Machine-learning estimates, not calculations

1. VP(10-10) on top of HfRu(110): ML-estimated r²SCAN+rVV10 work of separation 3.52 J/m²
2. LaRu2(111) on top of AlN(0001)B: ML-estimated r²SCAN+rVV10 (remark: this method failed a lab check: work of separation) work of separation 2.97 J/m²
3. AuSn(0001) on top of GaSb(111)A: ML-estimated r²SCAN+rVV10 (remark: this method failed a lab check: work of separation) work of separation 1.41 J/m²
4. CoAl(111) on top of Th3N4(01-15): ML-estimated r²SCAN+rVV10 (remark: this method failed a lab check: work of separation) work of separation 2.83 J/m²
5. LiBr(100) on top of BaCu4S3(010): ML-estimated r²SCAN+rVV10 work of separation 0.38 J/m²
6. Mg(0001)/Ti-terminated CaTiO3(010) interface: ML-estimated r²SCAN+rVV10 (remark: this method failed a lab check: a work of adhesion's change between two substrates) work of separation 1.19 J/m²
7. BAs(110) on top of Li3Sb(110): ML-estimated r²SCAN+rVV10 work of separation 0.96 J/m²
8. Nb(111) on top of Fe3Si(111): ML-estimated r²SCAN+rVV10 work of separation 4.67 J/m²